A fitted model's guesses for known or invented materials (not first-principles results)

[an ML model of the study of adsorption in HSE06 (starting from r²SCAN+rVV10's structures)] Mg2PdIn(111) surface (space group P4/mmm): adsorption energy of CO by HSE06 = -0.6 eV
[ML-r²SCAN+rVV10] bilayer ScAsS4 (remark: this method failed a lab check): work of separation = 0.24 J/m²
[ML-r2SCAN] Sn (space group Fd-3m), dilute Se solute: heat of solution from its element = -0.1 eV
[ML-HSE06 + spin-orbit coupling] ZnO/In0.1875Al0.375Ga0.4375N heterojunction, (0001) orientation, at the in-plane lattice constant of GaN (remark: this method failed a lab check): electron barrier from the first layer into the second = 0.3 eV
[ML-HSE06] Sr2Ta2O7 (strontium pyrotantalate) (space group C2/m): electronic permittivity = 2.9
[ML-HSE06] NiMn5O4(BiO3)2 (space group Pmc21): estimated band gap = 1.3 eV
[ML-r2SCAN] Sr3RhBi3(131) surface (space group C2/m): surface energy = 0.5 J/m2
[ML-r²SCAN+rVV10] Pb(001) on ReO3(110) (rhenium trioxide structure) (remark: this method failed a lab check): work of separation = 0.6 J/m²
[ML-r²SCAN+U] Al4FeTeMoO12 (space group P-1): bulk modulus = 200 GPa
[ML-r2SCAN] Zr5PtSb3 (space group P63/mcm): mean linear thermal expansion at 300 K = 10 ppm/K
[ML-r²SCAN+rVV10] RbLiPuBr5 (space group C2/c): hole mass = 25 m_e
[ML-r2SCAN] YSF (yttrium sulfide fluoride) (space group I4_1/a): energy of formation = -3.3 eV/atom
[ML-r2SCAN] Th2Ir6C(211) surface (space group Fm-3m): surface energy = 2.1 J/m2
[ML-HSE06 + spin-orbit coupling] AlAs1−xPx (x = 0.125)/GaAs1−xPx (x = 0.6875) heterojunction, (001) orientation, at the in-plane lattice constant of AlAs0.6875Sb0.3125 (remark: this method failed a lab check): electron barrier from the first layer into the second = 0.0 eV
[an ML model of the study of a defect (r²SCAN, against HSE06's band edges)] BeCN2 (space group I-4m2), interstitial Pd atom (Pd_i) (remark: further charges may be stable): defect's formation energy in mid-gap, under the growth that favours it = 4.8 eV
[ML-r²SCAN+rVV10] Fe(110) on SiC(110) (zinc blende structure) (remark: this method failed a lab check): work of separation = 3.8 J/m²
[ML-r2SCAN] Pb3Ta on amorphous ZrO2 (remark: a learned potential made the glass; this method failed a lab check): effective work function = 4.2 eV
[ML-r2SCAN] ZrPt2Zn2(30-1) surface (space group P2_1/m): surface energy = 1.4 J/m2
[ML-r²SCAN+rVV10] KBa4Sb3O(100) surface (space group I4/mcm): ionization energy = 2.4 eV
[ML-r²SCAN+rVV10] La3RuAg(111) surface (space group Pnma): surface energy = 0.9 J/m2
[ML-r2SCAN] RaNiH6 (space group R-3m): mean electron mass = 0.6 m_e
[ML-r²SCAN+rVV10] amorphous Hf45H55 (at.%, density 1.650 g/cm³) (remark: a learned potential made the glass): Young's modulus = 96 GPa
[an ML model of a learned potential] amorphous Ga47La43Mg10 oxynitride with 39% N: density = 5.3 g/cm³
[ML-r2SCAN] amorphous ZrO2 with a CaY metal gate (remark: a learned potential made the glass): unrelaxed work of separation = 4.1 J/m²